According to ML-r2SCAN+rVV10, C$_{19}$H$_{20}$FNO$_{3}$ (space group Fmm2, #42) has a hole mass of 10.7 m_e.
According to ML-HSE06 hybrid DFT, YInS3 (space group Pnma) has an estimated band gap of 2.47 eV.